Estimates, from a fitted model

# ML-estimated energy gap [electron-volts]; ML-estimated linear thermal expansion coefficient [10⁻⁶ K⁻¹]; ML-estimated bulk modulus [GPa]; ML-estimated thermal conductivity [W/m·K]; ML-estimated Debye temperature [kelvins]
La₅Mn₆.₃₃S₆.₃N₀.₇O₄: 1.34 14 82 1.63 300
Tl₈Fe₆PbS₁₁: 0.87 17 32.2 0.86 170
LiFe₀.₉₇Mn₀.₀₃P: 0.27 17 63 8.1 420
CuH₃CBr: 3.37 26 16.8 1.26 230
Bi₂.₉La₁.₁Ti₃O₁₂: 3.57 9 112 1.09 380
LiAsP: 1.34 16 34.5 2.57 330
CdInSbS: 0.74 6.4 52 3.38 200
Na₂Zn₃(GeS₄)₂: 3.18 13 34.5 1.64 270
CuNiGaO₄: 1.11 10 177 4.99 470
YAgP₄O₁₂: 5.64 10 61 1.64 420
Li3Se0.3S0.7H [Pm-3m]: 4.35 29 40.7 2.62 560
La₁.₉₂Nd₀.₀₈O₃: 5.37 12 115 2.52 350
Gd1.9In0.1O3: 5.42 9 136 3.45 380
Ba₃Ta₂O₈: 5.17 13 74 1.88 260
Au0.9In0.1Cl: 2.34 27 21.7 0.472 96
Sb₁.₆Cu₀.₄S₃: 1.11 15 34.1 1.15 230
CuIn0.22Al0.78Te2: 1.75 9 50 2.87 220
ZrOF: 1.07 10 120 4.65 440
LaScSe₃ [Pnma, orthorhombic]: 1.39 13 67 1.32 260
Ba3Bi0.05Sb0.95N: 1.03 14 31.2 1.01 160
MnPO3: 5.46 9 98 3.74 470
Ba₂MnO₄: 1.39 13 89 1.65 340
K3P3(LaO6)2: 7.43 16 72 2.33 430
PrSb₀.₁Bi₁.₉BrO₄ [P4/mmm, tetragonal]: 2.18 14 70 1.40 270
BaIr0.97Mo0.03O3: 0.30 12 131 2.10 300
Ag0.75Cu2.25PS4: 2.42 10 83 0.86 300
ZnP₀.₀₄₈N₀.₀₁₂O: 3.30 5.8 137 11.3 420
Sn₀.₅₅TePb₀.₄₅: 0.07 21 40.5 1.88 180
Sn0.09Te0.2Pb0.91Se0.8: 0.15 20 48.7 1.04 180
Rb₂B₃IrN₅: 2.46 19 56 5.8 320
ZnGe₂: 0.74 14 65 24.0 300
MgCdCO₃F: 5.05 12 92 2.42 400